Neural-network predictions for real and hypothetical materials

compound, space group, system, method, result
tin diselenide (0001) (P-3m1) on Mg2PN3 (100) (Cmc21), -, -, ML-r²SCAN+rVV10, interface dipole 1.56 eV
Y4Rh3Pd intermetallic, Pmm2, -, ML-r²SCAN, position of the lowest plasmon resonance 10.4 eV
SiPdZnAl, F-43m, -, ML-r²SCAN, transverse elastic wave velocity v_t 1.93 km s⁻¹
C14H14MnN4O4, Iba2, -, ML-r²SCAN+rVV10, density of states effective mass of holes 15.9 m_0
V2MoGe2, P4/mbm, -, ML-r²SCAN, position of the lowest plasmon resonance 20.4 eV
LiCoZnH6 (lithium cobalt zinc hydride), P312, -, ML-r²SCAN+SOC, CB spin splitting 3.9 meV
Ca2CdBiSb (calcium cadmium bismuth antimonide), P-3m1, -, ML-r²SCAN+rVV10, formation enthalpy with spin-orbit coupling -0.87 eV per atom
Sr2Cu8Fe6O15 (strontium copper iron oxide), P-1, -, ML-r²SCAN+U, average speed of sound 2.76 km s⁻¹
ZrAlGaSe2S3, P-1, at 300 K, ML-r²SCAN+rVV10, ρc_v 1.59 MJ/(m³ K)
Y4Rh3As (yttrium rhodium arsenide), R-3m, -, ML-r²SCAN, elastic stiffness constant C12 85 GPa
Ni3PdRb8S4Se4, Imm2, -, ML-r²SCAN+SOC, E_g (r2SCAN+SOC) 0.72 eV
MgCdTe2 (magnesium cadmium telluride), I-42d, -, ML-r²SCAN, largest shear piezoelectric strain coefficient 6.0 pC/N